At the ML-r2SCAN level, rhodium ditelluride (P4$_2$/mnm, no. 136) shows an average linear thermal expansivity at T = 300 K of 10 ×10⁻⁶ K⁻¹.
At the ML-r2SCAN, quasi-harmonic to first order level, Be$_2$GeO$_4$ (Pnma, no. 62) shows an α$_V$/3 at 300 K (r2SCAN) of 5 ×10⁻⁶ K⁻¹.
According to ML-r2SCAN, quasi-harmonic to first order, AlGa2As2P (P63mc) has an α$_V$/3 at 300 K (r2SCAN) of 5 ×10⁻⁶ K⁻¹.
According to ML-r2SCAN, Fe$_4$MgO$_5$ (P-1, no. 2) has an average linear thermal expansivity at T = 300 K of 12 ×10⁻⁶ K⁻¹.
At the ML-r2SCAN, quasi-harmonic to first order level, CuRuY$_2$ (Fm-3m, no. 225) shows an α$_V$/3 at 300 K (r2SCAN) of 11 ×10⁻⁶ K⁻¹.
At the ML-r2SCAN+U level, Ni$_3$SbW$_6$O$_{18}$ (F-43m, no. 216) shows an average linear thermal expansivity at T = 300 K of 6 ×10⁻⁶ K⁻¹.
At the ML-r2SCAN, quasi-harmonic to first order level, SnBe$_2$O$_4$ (Pmn2$_1$, no. 31) shows an α$_V$/3 at 300 K (r2SCAN) of 5 ×10⁻⁶ K⁻¹.
At the ML-r2SCAN level, ordered Hg$_{0.25}$Zn$_{0.75}$O (P-43m, no. 215) shows an average linear thermal expansivity at T = 300 K of 4 ×10⁻⁶ K⁻¹.
At the ML-r2SCAN, quasi-harmonic to first order level, OsZr$_3$B$_4$ (Pmmm, no. 47) shows an α$_V$/3 at 300 K (r2SCAN) of 6 ×10⁻⁶ K⁻¹.
At the ML-r2SCAN level, Ga16S7 (I-43m) shows an average linear thermal expansivity at T = 300 K of 13 ×10⁻⁶ K⁻¹.
According to ML-r2SCAN, quasi-harmonic to first order, Sn$_2$Co$_6$B (Fm-3m, no. 225) has an α$_V$/3 at 300 K (r2SCAN) of 16 ×10⁻⁶ K⁻¹.
At the ML-r2SCAN, quasi-harmonic to first order level, Ag$_7$Cd$_3$Mn$_2$ (C2/m, no. 12) shows an α$_V$/3 at 300 K (r2SCAN) of 20 ×10⁻⁶ K⁻¹.
According to ML-r2SCAN, ordered MgSe$_{0.5}$S$_{0.5}$ (P3m1, no. 156) has an average linear thermal expansivity at T = 300 K of 6 ×10⁻⁶ K⁻¹.
At the ML-r2SCAN level, YScWN4 (P3c1) shows an average linear thermal expansivity at T = 300 K of 6 ×10⁻⁶ K⁻¹.
According to ML-r2SCAN, ordered CdTe$_{0.125}$Se$_{0.875}$ (F-43m, no. 216) has an average linear thermal expansivity at T = 300 K of 5 ×10⁻⁶ K⁻¹.
According to ML-r2SCAN, quasi-harmonic to first order, TaZn2 (I4/mmm) has an α$_V$/3 at 300 K (r2SCAN) of 12 ×10⁻⁶ K⁻¹.
At the ML-r2SCAN, quasi-harmonic to first order level, Al$_3$ScAs$_4$ (Cm, no. 8) shows an α$_V$/3 at 300 K (r2SCAN) of 4 ×10⁻⁶ K⁻¹.
According to ML-r2SCAN, quasi-harmonic to first order, TeMg2In (Fm-3m) has an α$_V$/3 at 300 K (r2SCAN) of 26 ×10⁻⁶ K⁻¹.
According to ML-r2SCAN, ordered Ga$_{0.125}$Al$_{0.875}$N (Cm, no. 8) has an average linear thermal expansivity at T = 300 K of 3 ×10⁻⁶ K⁻¹.
At the ML-r2SCAN level, Li$_8$SbNb$_7$O$_{24}$ (R3, no. 146) shows an average linear thermal expansivity at T = 300 K of 12 ×10⁻⁶ K⁻¹.
According to ML-r2SCAN, quasi-harmonic to first order, Pd$_2$Sc (Fd-3m, no. 227) has an α$_V$/3 at 300 K (r2SCAN) of 12 ×10⁻⁶ K⁻¹.
According to ML-r2SCAN, MgIn2Te4 (Fd-3m) has an average linear thermal expansivity at T = 300 K of 10 ×10⁻⁶ K⁻¹.
At the ML-r2SCAN, quasi-harmonic to first order level, LaNi2Ga5 (Immm) shows an α$_V$/3 at 300 K (r2SCAN) of 14 ×10⁻⁶ K⁻¹.
At the ML-r2SCAN level, hexagonal perovskite Nb$_4$Ba$_5$O$_{15}$ shows an average linear thermal expansivity at T = 300 K of 13 ×10⁻⁶ K⁻¹.
According to ML-r2SCAN, quasi-harmonic to first order, La$_2$SrO$_4$ (Pnma, no. 62) has an α$_V$/3 at 300 K (r2SCAN) of 13 ×10⁻⁶ K⁻¹.
At the ML-r2SCAN, quasi-harmonic to first order level, SnCr$_2$BaS$_5$ (P-1, no. 2) shows an α$_V$/3 at 300 K (r2SCAN) of 16 ×10⁻⁶ K⁻¹.
At the ML-r2SCAN level, Zr$_5$CeB$_8$ (P4/mbm, no. 127) shows an average linear thermal expansivity at T = 300 K of 6 ×10⁻⁶ K⁻¹.
At the ML-r2SCAN level, hafnium monosilicide (Pnma, no. 62) shows an average linear thermal expansivity at T = 300 K of 7 ×10⁻⁶ K⁻¹.
At the ML-r2SCAN+U level, VAcO$_3$ (Pmma, no. 51) shows an average linear thermal expansivity at T = 300 K of 9 ×10⁻⁶ K⁻¹.
At the ML-r2SCAN, quasi-harmonic to first order level, PtRb$_2$Cl$_2$F$_4$ (I4/mmm, no. 139) shows an α$_V$/3 at 300 K (r2SCAN) of 33 ×10⁻⁶ K⁻¹.
At the ML-r2SCAN, quasi-harmonic to first order level, Sn$_2$RuCo$_4$ (R-3m, no. 166) shows an α$_V$/3 at 300 K (r2SCAN) of 15 ×10⁻⁶ K⁻¹.
At the ML-r2SCAN, quasi-harmonic to first order level, IrCa$_2$Sb$_2$ (C2/m, no. 12) shows an α$_V$/3 at 300 K (r2SCAN) of 14 ×10⁻⁶ K⁻¹.